Neither calculated nor measured, every value below is a machine-learned model's estimate of what the named method would find. Some random noise has been added.

For reference, the surrogate r2SCAN+rVV10 interfacial work of separation (both surfaces relaxed, impurity retained by the one that binds it more strongly) for the Au (111)/O-terminated PtCoO2 (0001) (delafossite type) stack with 2.1 O atoms per square nanometre between the layers (remark: this method has passed no lab check, and failed one on pairs that react) is 0.83 J m⁻².
Surrogate r2SCAN+rVV10 | Pd (111) on Y2SiO5 (001) (X2 oxyorthosilicate type) with a sheet density of 7.3e14 B atoms per cm² trapped beneath the film (remark: this method failed a lab check: a work of adhesion's change between two substrates) | work of separation (relaxed separated slabs minus the joined interface, per unit area, with the impurity on its preferred side) | about 1.89 J m⁻²
Within surrogate DFT-r2SCAN, the relaxed adhesion energy (work per area to split the interface, minimized over which surface keeps the impurity) for an overlayer of Cr (110) on TiN (110) (rock salt type) with 5.3 atoms/nm² of Mn at the buried interface (remark: not checked against measurements) comes to about 5.10 J m⁻².
Modelling an interface holding B impurities at 1.2e15 cm⁻² between Pb (111) and V-terminated V2AlC (0001) (211 MAX type) (remark: not checked against measurements) with surrogate DFT-r2SCAN, one finds that the relaxed separation work is about 1.16 J m⁻².
Q: What is the surrogate DFT-r2SCAN relaxed film-substrate work of separation for an interface holding 3.5 Cl atoms per square nanometre between Ag (111) and B-terminated TaB2 (0001) (aluminium diboride type) (remark: not checked against measurements)? A: 0.4 J m⁻².
Estimated relaxed work of separation for the Ni (111)/PtCoO2 (01-12) (delafossite type) junction incorporating H at a coverage of 0.69 ML (remark: not checked against measurements) (surrogate DFT-r2SCAN): 1.1 J m⁻².
For a layer of Sb (0001) on a substrate of LaPO4 (010) (monazite type) with Al at 13.9 atoms per nm² sandwiched between them (remark: not checked against measurements), the relaxed work of separation (cost per unit area of detaching the film, with the impurity on the more favourable face) expected from surrogate DFT-r2SCAN is 0.4 J m⁻².
The predicted separation energy per unit area (after relaxation, impurity kept on the side that minimizes the energy) for the interface between Al (001) and Al-terminated AlB2 (0001) (aluminium diboride type) containing Mn at a coverage of 0.82 ML (remark: not checked against measurements), using surrogate DFT-r2SCAN, is about 3.38 J m⁻².
If surrogate r2SCAN+rVV10 is used for a layer of Ag (001) on a substrate of Ru-terminated RuSi (111) (caesium chloride type) with a sheet density of 1.0e15 B atoms per cm² sandwiched between them (remark: this method has passed no lab check, and failed one on pairs that react), the resulting relaxed interfacial work of separation is about 1.9 J m⁻².
For reference, the surrogate r2SCAN+rVV10 relaxed work of adhesion for the Co (0001)/ScPO4 (100) (zircon type) interface after the addition of 0.14 ML of H (remark: this method failed a lab check: a work of adhesion's change between two substrates) is 0.9 J m⁻².
The surrogate r2SCAN+rVV10 data give the relaxed work of separation (cost per unit area of detaching the film, with the impurity on the more favourable face) for Al3Sc (111) bonded to IrO2 (110) (rutile type) with P at a coverage of 1 ML in between (remark: this method has passed no lab check, and failed one on pairs that react) as 1.7 J m⁻².
What does surrogate r2SCAN+rVV10 give for the relaxed work of separation (cost per unit area of detaching the film, with the impurity on the more favourable face) of Ni2Si (100) (Co2Si type) covered first with F impurities at 3.1e14 cm⁻² and then with K (110) (remark: this method has passed no lab check, and failed one on pairs that react)? 1.1 J m⁻².
Q: What is the surrogate DFT-r2SCAN interfacial work of separation for Re (0001) on PdSi (011) (MnP type) with B at 11.5 atoms per nm² where the two meet (remark: not checked against measurements)? A: about 2.3 J m⁻².
Using surrogate r2SCAN+rVV10, we find that the impurity-modified work of separation for TiN (001) on TiSi2 (111) (C49 structure) with H at a dose of 1.3e15 cm^-2 between them (remark: this method has passed no lab check, and failed one on pairs that react) is 0.51 J m⁻².
With exchange and correlation described by surrogate r2SCAN+rVV10, the relaxed interfacial work of separation for a layer of Ta (110) on a substrate of ZrO2 (001) (tetragonal zirconia structure) with a sheet density of 7.7e14 S atoms per cm² sandwiched between them (remark: this method failed a lab check: a work of adhesion's change between two substrates) is 0.43 J m⁻².
Method: surrogate DFT-r2SCAN; property: relaxed separation work (lower of the values for leaving the impurity on the film or on the substrate); structure: Ni (111) bonded to RuO2 (100) (rutile type) with a sheet density of 1.3e15 Cl atoms per cm² in between (remark: not checked against measurements); value: 0.7 J m⁻².
According to surrogate DFT-r2SCAN, the relaxed work of separation (cost per unit area of detaching the film, with the impurity on the more favourable face) for Sn (100) on Mo2N (100) (anti-anatase type) with a sheet density of 1.2e15 H atoms per cm² between them (remark: not checked against measurements) equals 0.1 J m⁻².
Density functional theory with surrogate DFT-r2SCAN puts the relaxed work of separation (impurity left on the energetically preferred surface) for Sb (0001)/Re-terminated ReB2 (0001) (rhenium diboride type) with 6.9 atoms/nm² of F between film and substrate (remark: not checked against measurements) at 0.87 J m⁻².
